These calculated values have been blurred a little, so none is exact

Q: What does approximate HSE06 give for Ga incorporated on the Zn sublattice neighboring Ag incorporated on the Zn sublattice in O1 Zn1?
A: The (+/0) level relative to the valence band maximum is 0.29 eV.

Task: estimate the approximate HSE06 result for Sc incorporated on the Hf sublattice neighboring Ga incorporated on the Hf sublattice in monoclinic ordered Hf0.5Zr0.5O2 (space group Pc) (an ordered alloy) (remark: the host may rearrange around Ga_Hf–Sc_Hf(0)).
Answer: (0/2-) level relative to the valence band maximum 0.94 eV

Task: estimate the approximate HSE06 result for Mg_i migration in garnet Y3Al5O12 (space group Ia-3d) (q = +2).
Answer: ΔEm for 3D migration 0.92 eV

Q: What does approximate HSE06 give for a vacancy on the C sublattice neighboring F incorporated on the C sublattice in 4H-SiC (space group P63mc) (remark: at or just beyond a band edge in HSE06)?
A: The (4+/3+) level's depth below the conduction band minimum is 3.3 eV.

Task: estimate the approximate HSE06 result for Zn incorporated on the Ga sublattice neighboring Ca incorporated on the Ga sublattice in Ga1 N1 (remark: the host may rearrange around Ca_Ga–Zn_Ga(+1)).
Answer: Eb for (Ca_Ga-Zn_Ga)^• formed from Ca_Ga^• + Zn_Ga^× (positive means attraction) 0.88 eV

Q: What does approximate HSE06 give for Na on Cd's site next to a vacancy of Te in zinc-blende CdTe (space group F-43m)?
A: The Eb for (Na_Cd-V_Te)^• formed from Na_Cd′ + V_Te^•• (positive means attraction) is 0.66 eV.

Task: estimate the approximate HSE06 result for a vacancy on the In sublattice neighboring N incorporated on the O sublattice in bixbyite In2O3 (space group Ia-3).
Answer: Eb for (N_O-V_In)^•• formed from N_O^•• + V_In^× (positive means attraction) 5.38 eV

Q: What does approximate HSE06 give for a H interstitial neighboring substitutional Te in Si?
A: The Eb for (Te_Si-H_i)^• formed from Te_Si^•• + H_i′ (positive means attraction) is 2.13 eV.

Q: What does approximate HSE06 give for O on C's site next to O on C's site in C (space group Fd-3m)?
A: The (2+/+) level relative to the valence band maximum is 1.65 eV.

Q: What does approximate HSE06 give for In on Ge's site next to S on Ge's site in diamond-cubic Ge (space group Fd-3m)?
A: The (+/0) level relative to the valence band maximum is 0.07 eV.

Q: What does approximate HSE06 give for Mg on Hf's site next to N on O's site in monoclinic HfO2 (space group P21/c)?
A: The Eb for (Mg_Hf-N_O)′′′ formed from Mg_Hf′′ + N_O′ (positive means attraction) is -0.87 eV.

Q: What does approximate HSE06 give for Te incorporated on the P sublattice neighboring Te incorporated on the P sublattice in Ga1 P1?
A: The Eb for (Te_P-Te_P)^•• formed from Te_P^• + Te_P^• (positive means attraction) is -0.24 eV.

Task: estimate the approximate r²SCAN result for the Cl–vacancy pair moving on the O sublattice in corundum Al2O3 (space group R-3c) (q = +3).
Answer: ΔEm for 3D migration 2.34 eV

Task: estimate the approximate HSE06 result for C on O's site next to Si on Ga's site in β-Ga2O3 (space group C2/m).
Answer: (0/-) level relative to the valence band maximum 2.98 eV

Q: What does approximate HSE06 give for As on Si's site next to interstitial O in α-quartz SiO2 (space group P3221) (remark: the host may rearrange around As_Si–O_i(-3); As_Si–O_i(-3) may not be converged)?
A: The (-/3-) level relative to the valence band maximum is 6.57 eV.

Q: What does approximate HSE06 give for the N–vacancy pair moving on the O sublattice in monoclinic ZrO2 (space group P21/c) (q = +1)?
A: The E_mig within the (1 0 0) plane is 2.63 eV.